Compound & Symmetry & Case & Theory & Remark & Result \\
\hline
Np3Mn5Fe3O20 & I41md & (110) surface & ML-r2SCAN meta-GGA & - & specific surface energy 1.00 J/m² \\
cubic K (110)/rhombohedral CdCl$_2$ (0001) & - & - & ML-r2SCAN+rVV10 with HSE06 band edges & this method failed a lab check & Φ$_{Bn}$ 0.06 eV \\
orthorhombic VAgO$_3$ & Pbcm, no. 57 & - & ML-HSE06 hybrid DFT & without LO-TO splitting & maximum zone-center phonon frequency (no LO-TO splitting) 973 cm-1 \\
triclinic HgLiBO$_3$ & P$\bar{1}$, no. 2 & (001)-oriented surface & ML-r2SCAN meta-GGA & - & specific surface energy 0.32 J/m² \\
thallium in copper at 500 K & - & - & ML-r2SCAN meta-GGA & - & ΔG$_{seg}$ (bulk → GB) -0.75 eV \\
cubic KSr$_2$Si & Fm$\bar{3}$m, no. 225 & (110)-oriented surface & ML-r2SCAN meta-GGA & - & specific surface energy 0.31 J/m² \\
AuInCr4S8 & F-43m & - & ML-r2SCAN+rVV10 & - & G 34.6 GPa \\
triclinic Cu$_2$In$_3$Zn$_6$TlSe$_{12}$ & P1, no. 1 & - & ML-r2SCAN meta-GGA & - & formation energy per atom -0.68 eV/atom \\
β-In0.5Ga1.5O3/β-Ga2O3 on β-Ga2O3(010) & - & - & an ML model of a dielectric-dependent hybrid + SOC & this method failed a lab check & valence band offset ΔE$_v$ (positive if lower in β-Ga$_2$O$_3$) 0.05 eV \\
monoclinic ScDyCaGe$_2$Te$_3$Se$_4$ & P2$_1$/c, no. 14 & - & ML-r2SCAN and r2SCAN+rVV10 & - & ion-clamped dielectric constant 9.2 \\
cubic Rh$_2$ZnSe$_4$ & Fd$\bar{3}$m, no. 227 & - & ML-r2SCAN meta-GGA & - & incompressibility 95 GPa \\
CsRu2Si2 & I4/mmm & (001) surface & ML-r2SCAN meta-GGA & - & work function Φ 1.34 eV \\